Estimated by a model fitted to DFT

wurtzite AlN, N-site vacancy neighboring substitutional As on the Al site (V_N–As_Al)
functional: estimated HSE06
remark: shallow levels aren't counted
charge-state transition level (3+/2+) referenced to the VBM: 1.79 eV

alpha-quartz SiO2, H interstitial neighboring substitutional Li on the Si site (H_i–Li_Si)
functional: ML-HSE06
binding energy (E_F at the VBM, isolated defects minus complex): 0.8 eV

A-La2O3, substitutional Sr on the La site neighboring substitutional In on the La site (Sr_La–In_La)
functional: ML-HSE06
binding energy ((In_La–Sr_La)^{3-} from In_La^{2-} + Sr_La^{-}, isolated defects minus complex): -0.07 eV

wurtzite GaN, N self-interstitial neighboring substitutional Sn on the Ga site (N_i–Sn_Ga)
functional: ML-estimated HSE06
binding energy (neutral defects, isolated defects minus complex): 1.28 eV

zinc-blende SiGe (F-43m), substitutional N on the Ge site neighboring substitutional I on the Si site (N_Ge–I_Si), atomically ordered alloy
functional: surrogate HSE06
binding energy (neutral defects, isolated defects minus complex): 2.09 eV

LaAlO3 (R-3c), diffusion of interstitial Fe, rhombohedral, doubly positive
functional: ML-estimated r2SCAN
migration barrier: 2.13 eV

2H-MoS2, Be interstitial neighboring substitutional Si on the Mo site (Be_i–Si_Mo)
functional: estimated HSE06
binding energy (E_F at the CBM, isolated defects minus complex): 1.88 eV

Si-I, Ni interstitial neighboring H on a lattice site (Ni_i–H_Si)
functional: ML-estimated HSE06
binding energy ((H_Si–Ni_i)^{-} from H_Si^{-} + Ni_i^{0}, isolated defects minus complex): 0.88 eV

CaF2 (Fm-3m), O on F's site next to P on Ca's site
functional: estimated HSE06
remark: shallow levels aren't counted
charge-state transition level (2+/0) referenced to the VBM: 4.01 eV

BeO (P6_3mc), diffusion of the S_O-V_O complex, wurtzite, doubly negative
functional: ML-r2SCAN
migration barrier: 5.45 eV

ZnTe (F-43m), diffusion of interstitial Br, zinc-blende, singly negative
functional: estimated HSE06
migration barrier: 0.97 eV

θ-Al2O3 (C2/m), H interstitial neighboring substitutional B on the Al site (H_i–B_Al)
functional: ML-estimated HSE06
binding energy (E_F at midgap, isolated defects minus complex): 0.64 eV

SiC (P6_3mc), diffusion of the Nb_C-V_C complex, 4H, net charge 0
functional: estimated HSE06
migration barrier: 5.26 eV

wurtzite ZnO, Zn self-interstitial neighboring a N interstitial (Zn_i–N_i)
functional: ML-estimated HSE06
remark: shallow levels aren't counted
charge-state transition level (2+/+) under the CBM: 2.14 eV

beta-Ga2O3 (C2/m), Mn on Ga's site next to S on O's site
functional: ML-HSE06
binding energy ((Mn_Ga–S_O)^{+} from Mn_Ga^{+} + S_O^{0}, isolated defects minus complex): 0.15 eV

monoclinic HfO2, Ni interstitial neighboring substitutional Al on the Hf site (Ni_i–Al_Hf)
functional: ML-estimated HSE06
binding energy ((Al_Hf–Ni_i)^{-} from Al_Hf^{-} + Ni_i^{0}, isolated defects minus complex): 0.86 eV

InGaZnO4 (P2/m), Sc on In's site next to Si on Ga's site, an ordered alloy
functional: ML-predicted HSE06
binding energy ((Sc_In–Si_Ga)^{+} from Sc_In^{0} + Si_Ga^{+}, isolated defects minus complex): 0.06 eV

cubic In2O3, substitutional F on the O site neighboring substitutional C on the In site (F_O–C_In)
functional: ML-HSE06
binding energy ((C_In–F_O)^{2+} from C_In^{+} + F_O^{+}, isolated defects minus complex): 0.7 eV

MgO (Fm-3m), substitutional Br on the O site neighboring substitutional Al on the Mg site (Br_O–Al_Mg)
functional: ML-HSE06
binding energy (neutral defects, isolated defects minus complex): 1.51 eV

2H-WS2 (P63/mmc), F on S's site next to Re on W's site
functional: ML-HSE06
binding energy ((F_S–Re_W)^{+} from F_S^{0} + Re_W^{+}, isolated defects minus complex): 0 eV

rutile SnO2, N interstitial neighboring substitutional As on the Sn site (N_i–As_Sn)
functional: estimated HSE06
binding energy ((As_Sn–N_i)^{3+} from As_Sn^{+} + N_i^{2+}, isolated defects minus complex): -0.28 eV

Si3N4 (P6_3/m), diffusion of interstitial S, β-phase, doubly positive
functional: ML-predicted HSE06
migration barrier: 0.73 eV

ZrSiO4 (I41/amd), Al on Si's site next to Na on Si's site
functional: ML-estimated HSE06
remark: shallow levels aren't counted
charge-state transition level (2+/+) referenced to the VBM: 0.19 eV

Ni (Fm-3m), diffusion of the I_Ni-V_Ni complex, fcc
functional: estimated r2SCAN
migration barrier: 1.37 eV

C (Fd-3m), Y on a lattice site neighboring Be on a lattice site (Y_C–Be_C)
functional: ML-estimated HSE06
binding energy (neutral defects, isolated defects minus complex): 6.2 eV

monoclinic ZrO2 (P2_1/c), vanadium interstitial neighboring substitutional Ca on the Zr site
functional: ML-HSE06
binding energy ((Ca_Zr–vanadium_i)^{3-} from Ca_Zr^{2-} + vanadium_i^{-}, isolated defects minus complex): 0 eV

CdTe (F-43m), diffusion of interstitial Mn, zinc-blende, singly positive
functional: estimated r2SCAN
migration barrier: 0.48 eV

Si2N2O (Cmc2_1), Cr interstitial neighboring substitutional Al on the Si site (Cr_i–Al_Si)
functional: surrogate HSE06
binding energy (E_F at the VBM, isolated defects minus complex): 1.32 eV

2H-WSe2, Fe interstitial neighboring substitutional Ge on the W site (Fe_i–Ge_W)
functional: ML-predicted HSE06
remark: shallow levels aren't counted
charge-state transition level (0/-) referenced to the VBM: 1.24 eV